Estimates for ideal, clean interfaces

crystal & functional & remark & ideal work of separation [J/m2] \\
\hline
triclinic HZO(001) [baddeleyite (001)] with an orthorhombic BiGaO3(001) overlayer & surrogate r2SCAN+rVV10 & - & 2.15 \\
Pm-3m MgAu(110) on Fd-3m Si(111) & surrogate r2SCAN+rVV10 & this method failed a lab check: work of separation & 2.35 \\
cubic cadmium sulfide (110) with a monoclinic Cu2SiS3(010) overlayer & surrogate r2SCAN+rVV10 & - & 0.51 \\
tetragonal calcium peroxide (001) with a tetragonal SrZnF4(001) overlayer & surrogate r2SCAN+rVV10 & - & 0.66 \\